Throughout this document, values are a machine-learned model's estimates of what the named functional would produce, not calculations or measurements. Some random noise has been added.

For the As–Cu complex (As_O–Cu_i) in quartz (O2Si) (P3221), the pairing energy (neutral pair from neutral constituents, energy cost of separating the pair) at the estimated HSE06 hybrid DFT level of theory is 4.59 eV.
Density functional theory with estimated HSE06 hybrid DFT puts the pair binding energy (energy released on pairing) for neutral defects for a Si atom occupying a S lattice site adjacent to a Si atom occupying a S lattice site in tungstenite (WS2) (No. 194) at 0.7 eV.
In the estimated r²SCAN+rVV10 description of the Mo (110)/zircon-structured ScPO$_4$ (100) interface with titanium impurities at 5.3e14 cm⁻² (remark: this method failed a lab check: a work of adhesion's change between two substrates), the work of adhesion (energy per area to part the interface into relaxed surfaces, leaving the impurity where the energy is lower) is 1.5 J/m2.
Estimated HSE06 hybrid DFT E_bind for neutral defects (positive if bound) for a Co interstitial defect complexed with a S interstitial defect in anatase TiO2 (I41/amd): 2.2 eV.
We consider the Cd-Au pair (Cd_In–Au_i) in ZB indium(III) phosphide, for which the estimated HSE06 hybrid DFT pair binding energy (energy cost of separating the pair) for neutral pair from neutral constituents is 1.11 eV.
The pair binding energy (neutral defects, energy cost of separating the pair) obtained with estimated HSE06 hybrid DFT for a pair made of silicon-site arsenic and an interstitial manganese atom in sinoite (Si2N2O) is 2.1 eV.
